Surrogate-model predictions

estimated r2SCAN+rVV10 predicts that NiAl (110) on YCu$_{5}$ (10-10) has an ideal work of separation of 2.8 J/m².

estimated r2SCAN+rVV10 gives Ba$_{3}$SnO (110) on Rh (110) an ideal work of separation of 1.9 J/m².

estimated r2SCAN+rVV10 predicts that body-centered cubic W (100) on Zr (0001) has an ideal work of separation of 5.3 J/m².

estimated r2SCAN+rVV10 gives MoB$_{2}$ (10-14) on Ga (100) an ideal work of separation of 2.1 J/m².

estimated r2SCAN+rVV10 predicts that Cu$_{2}$ZnSiTe$_{4}$ (001) on SrBi$_{2}$O$_{4}$ (100) has an ideal work of separation of 0.4 J/m².

estimated r2SCAN+rVV10 predicts that BaSnO$_{3}$ (110) on AgInS$_{2}$ (110) has an ideal work of separation of 1.4 J/m².

estimated r2SCAN+rVV10 gives SnO$_{2}$ (110) on ThO$_{2}$ (110) an ideal work of separation of 1.3 J/m².

estimated r2SCAN+rVV10 gives LaRh$_{2}$ (100) on Cu$_{3}$Au (100) an ideal work of separation of 3.5 J/m².

estimated r2SCAN+rVV10 gives Pm-3m SrMg(110) on C2/c Ta6S(10-1) an ideal work of separation of 1.9 J/m².

estimated r2SCAN+rVV10 predicts that Fm-3m NiSi2(110) on Cc Cu2SiSe3(010) (remark: this method failed a lab check: work of separation) has an ideal work of separation of 1.2 J/m².

estimated r2SCAN+rVV10 gives Y$_{2}$C (10-14) on Cu$_{6}$Sn$_{5}$ (001) an ideal work of separation of 2.3 J/m².

estimated r2SCAN+rVV10 predicts that W$_{5}$Si$_{3}$ (110) on PrH$_{2}$ (110) has an ideal work of separation of 2.3 J/m².

estimated r2SCAN+rVV10 predicts that HoS (100) on Ag$_{2}$BaS$_{2}$ (0001) (remark: this method failed a lab check: work of separation) has an ideal work of separation of 1.2 J/m².

estimated r2SCAN+rVV10 predicts that P63/mmc Re(0001) on P-3m1 Ti2O(10-10) has an ideal work of separation of 5.4 J/m².

estimated r2SCAN+rVV10 predicts that Pd$_{4}$S (100) on K$_{2}$S (110) (remark: this method failed a lab check: work of separation) has an ideal work of separation of 1.3 J/m².

estimated r2SCAN+rVV10 gives Ti$_{2}$GaC (0001) on YScO$_{3}$ (110) (remark: this method failed a lab check: work of separation) an ideal work of separation of 2.3 J/m².

estimated r2SCAN+rVV10 predicts that PbClF (001) on Sr$_{3}$V$_{2}$O$_{8}$ (0001) has an ideal work of separation of 0.3 J/m².

estimated r2SCAN+rVV10 predicts that GaP (111)A on PbI$_{2}$ (0001) has an ideal work of separation of 0.4 J/m².

estimated r2SCAN+rVV10 gives ilmenite-type CaSnO$_{3}$ (0001) on PbBr$_{2}$ (001) an ideal work of separation of 0.4 J/m².

estimated r2SCAN+rVV10 gives NdGa$_{2}$ (10-12) on Ba$_{3}$P$_{4}$ (100) (remark: this method failed a lab check: work of separation) an ideal work of separation of 1.6 J/m².

estimated r2SCAN+rVV10 predicts that Pnma Ru2Si(100) on P-6m2 WN(10-10) has an ideal work of separation of 2.8 J/m².

estimated r2SCAN+rVV10 predicts that the Rh (111)–tugarinovite-type MoO$_{2}$ (100) interface (remark: this method has passed no lab check, and failed one on pairs that react) has an ideal work of separation of 2.1 J/m².

estimated r2SCAN+rVV10 gives TaN (11-20) (P-62m) on Ni$_{2}$Si (101) an ideal work of separation of 2.4 J/m².

estimated r2SCAN+rVV10 predicts that PbTi$_{3}$O$_{7}$ (001) on RbNdO$_{2}$ (0001) has an ideal work of separation of 1 J/m².

estimated r2SCAN+rVV10 gives TiSi$_{2}$ (021) (Cmcm) on Cu$_{3}$VS$_{4}$ (110) (remark: this method failed a lab check: work of separation) an ideal work of separation of 1.2 J/m².

estimated r2SCAN+rVV10 predicts that P6/mmm LaGa2(10-12) on Fm-3m Pt(100) has an ideal work of separation of 4.3 J/m².

estimated r2SCAN+rVV10 predicts that the Al$_{3}$Sc (111)–Ti-terminated orthorhombic perovskite-type CaTiO$_{3}$ (010) interface (remark: this method failed a lab check: a work of adhesion's change between two substrates) has an ideal work of separation of 1.6 J/m².

estimated r2SCAN+rVV10 gives PtAl (100) on CuBSe$_{2}$ (110) (remark: this method failed a lab check: work of separation) an ideal work of separation of 0.8 J/m².

estimated r2SCAN+rVV10 predicts that K$_{3}$OI (100) on NaI (100) has an ideal work of separation of 0.4 J/m².

estimated r2SCAN+rVV10 gives Li (100) on NbIr$_{3}$ (100) an ideal work of separation of 3.4 J/m².

estimated r2SCAN+rVV10 predicts that TiSi$_{2}$ (111) (Fddd) on ZrIr$_{3}$ (110) has an ideal work of separation of 5.2 J/m².

estimated r2SCAN+rVV10 predicts that ScSe (100) on Ru$_{2}$Si (001) has an ideal work of separation of 2.6 J/m².